Surrogate-model predictions

Q: What does ML-estimated r²SCAN+rVV10 give for R-3m Sb(0001) on Pnnm OsSb2(010) (remark: this method failed a lab check: work of separation)?
A: The ideal work of separation (W_sep) is 0.51 J m-2.

Q: What does ML-estimated r²SCAN+rVV10 give for Fd-3m LiGa(111) deposited on Pm-3m TiTc(100)?
A: The ideal work of separation (W_sep) is 2.52 J m-2.

Q: What does ML-estimated r²SCAN+rVV10 give for Pm-3m TiRu(110) deposited on I4/mcm CoSn2(100)?
A: The ideal work of separation (W_sep) is 2.61 J m-2.

Q: What does ML-estimated r²SCAN+rVV10 give for P6_3/mmc Ti3SiC2(0001) deposited on Fm-3m KI(100) (remark: this method failed a lab check: work of separation)?
A: The ideal work of separation (W_sep) is 0.57 J m-2.

Task: estimate the ML-estimated r²SCAN+rVV10 result for R-3c Ga2O3(01-12) deposited on Fd-3m Gd2Ti2O7(100).
Answer: ideal work of separation (W_sep) 1.53 J m-2

Task: estimate the ML-estimated r²SCAN+rVV10 result for P6_3/mmc Zr(10-10) deposited on Fm-3m HoS(100).
Answer: ideal work of separation (W_sep) 1.96 J m-2

Q: What does ML-estimated r²SCAN+rVV10 give for C2/m CoGe(110) deposited on P-6m2 MoC(10-11)?
A: The ideal work of separation (W_sep) is 3.54 J m-2.

Q: What does ML-estimated r²SCAN+rVV10 give for I-43d Cu15Si4(100) deposited on Pm-3m FeNi3(100)?
A: The ideal work of separation (W_sep) is 4.09 J m-2.

Task: estimate the ML-estimated r²SCAN+rVV10 result for C2/c Y2MoO6(100) deposited on I-42m Cu2ZnGeSe4(001).
Answer: ideal work of separation (W_sep) 0.58 J m-2

Q: What does ML-estimated r²SCAN+rVV10 give for Cmc2_1 WP2(010) deposited on P4_2/nmc Nb4O5(100)?
A: The ideal work of separation (W_sep) is 3.51 J m-2.

Q: What does ML-estimated r²SCAN+rVV10 give for P6_3mc Ru7B3(10-10) deposited on R-3m Y2C(10-14)?
A: The ideal work of separation (W_sep) is 3.82 J m-2.

Task: estimate the ML-estimated r²SCAN+rVV10 result for Fddd InOF(100) deposited on Fm-3m CdF2(110).
Answer: ideal work of separation (W_sep) 1.12 J m-2

Q: What does ML-estimated r²SCAN+rVV10 give for I-42d AgInSe2(101) deposited on F-43m ErNiSb(110)?
A: The ideal work of separation (W_sep) is 1.34 J m-2.

Task: estimate the ML-estimated r²SCAN+rVV10 result for Fd-3m NdPt2(110) deposited on Fd-3m TiW(110) [bcc (110)].
Answer: ideal work of separation (W_sep) 4.01 J m-2

Q: What does ML-estimated r²SCAN+rVV10 give for Pnma Cr3C(010) on Pm-3m YMg(100)?
A: The ideal work of separation (W_sep) is 3.38 J m-2.

Q: What does ML-estimated r²SCAN+rVV10 give for P6_3/mcm Nb5N6(0001) deposited on Im-3m Mo(110)?
A: The ideal work of separation (W_sep) is 2.4 J m-2.

Q: What does ML-estimated r²SCAN+rVV10 give for P4_2/mnm GeO2(100) deposited on Fm-3m CsF(100)?
A: The ideal work of separation (W_sep) is 0.34 J m-2.

Task: estimate the ML-estimated r²SCAN+rVV10 result for Pnma ZrGe(010) deposited on Fm-3m Al(100).
Answer: ideal work of separation (W_sep) 2.3 J m-2

Task: estimate the ML-estimated r²SCAN+rVV10 result for Pm-3m VIr3(100) on Pm-3m LaZn(110).
Answer: ideal work of separation (W_sep) 4.12 J m-2

Task: estimate the ML-estimated r²SCAN+rVV10 result for Fd-3m SrPd2(111) deposited on Pm-3m ThRh3(100).
Answer: ideal work of separation (W_sep) 2.62 J m-2

Q: What does ML-estimated r²SCAN+rVV10 give for P6_3/mmc Mg(0001) deposited on Pm-3m VRh3(110)?
A: The ideal work of separation (W_sep) is 3.48 J m-2.

Task: estimate the ML-estimated r²SCAN+rVV10 result for Im-3m Na(111) deposited on Pm-3m HoHg(111).
Answer: ideal work of separation (W_sep) 1.15 J m-2

Task: estimate the ML-estimated r²SCAN+rVV10 result for Pm-3m SrMg(110) deposited on I4/mmm HfH2(112).
Answer: ideal work of separation (W_sep) 1.69 J m-2

Q: What does ML-estimated r²SCAN+rVV10 give for Pm-3m TiIr3(110) deposited on Pm-3m Sc3InN(110)?
A: The ideal work of separation (W_sep) is 4.07 J m-2.